Crystal & Symmetry & Case & Functional & Formation energy E_f [eV] \\
\hline
orthorhombic MgLa2Sr2O4 & No. 64 & neutral Mg vacancy, Mg-rich & ML-r2SCAN meta-GGA & 0.84 \\
triclinic Lu3CF5 & No. 2 & neutral Lu vacancy, Lu-rich & ML-r2SCAN+rVV10 & 6.20 \\
monoclinic NbNa4O4 & No. 13 & neutral Nb vacancy, Nb-rich & ML-r2SCAN meta-GGA & 2.82 \\
orthorhombic Cu2K4Te2S & No. 60 & neutral S vacancy, S-rich & ML-r2SCAN meta-GGA & 4.02 \\
Ba2V15O32 & R-3 & neutral O vacancy, O-rich & ML-r2SCAN meta-GGA & 3.66 \\
orthorhombic chromium(III) arsenate & No. 63 & neutral Cr vacancy, Cr-rich & ML-r2SCAN+U & 9.05 \\
rhombohedral Cu12K3RbSe8 & No. 166 & neutral Se vacancy, Se-rich & ML-r2SCAN+rVV10 & 3.06 \\
cubic Pb4Ir4SnMg2S13 & No. 227 & neutral Mg vacancy, Mg-rich & ML-r2SCAN+rVV10 & 3.63 \\
tetragonal iron(III) antimonate & No. 113 & neutral Fe vacancy, Fe-rich & ML-r2SCAN meta-GGA & 9.08 \\
RbEr(SeO3)Br2 & P21/c & neutral O vacancy, O-rich & ML-r2SCAN meta-GGA & 3.01 \\
rhombohedral GaCd2Au3 & No. 166 & neutral Au vacancy, Au-rich & ML-r2SCAN meta-GGA & 0.64 \\
orthorhombic Zr6OAs2 & No. 58 & neutral As vacancy, As-rich & ML-r2SCAN meta-GGA & 4.31 \\
tetragonal ScCuTe & No. 129 & neutral Te vacancy, Te-rich & ML-r2SCAN meta-GGA & 2.87 \\
cubic Al2RuAu & No. 225 & neutral Ru vacancy, Ru-rich & ML-r2SCAN meta-GGA & 0.60 \\
tetragonal Pt2Bi4Sn6LaCa3 & No. 123 & neutral Bi vacancy, Bi-rich & ML-r2SCAN+rVV10 & 0.48 \\
monoclinic Sn2SrI5 & No. 12 & neutral Sr vacancy, Sr-rich & ML-r2SCAN+rVV10 & 5.15 \\
tetragonal BeCdSe2 & No. 122 & neutral Se vacancy, Se-rich & ML-r2SCAN meta-GGA & 3.22 \\
triclinic Mn4SiAl & No. 2 & neutral Mn vacancy, Mn-rich & ML-r2SCAN meta-GGA & 1.26 \\
monoclinic InMg3N3 & No. 14 & neutral N vacancy, N-rich & ML-r2SCAN meta-GGA & 1.61 \\
triclinic GaBe8Ge7N16 & No. 1 & neutral N vacancy, N-rich & ML-r2SCAN meta-GGA & 0.45 \\
monoclinic Hf4Ca3SrO12 & No. 6 & neutral O vacancy, O-rich & ML-r2SCAN meta-GGA & 7.16 \\
stannite ZnCu2GeTe4 & - & neutral Zn vacancy, Zn-rich & ML-r2SCAN meta-GGA & 1.08 \\
orthorhombic CaBaGeO4 & No. 19 & neutral O vacancy, O-rich & ML-r2SCAN meta-GGA & 3.99 \\
hexagonal Zn6Au6Hf & No. 191 & neutral Zn vacancy, Zn-rich & ML-r2SCAN meta-GGA & 0.58 \\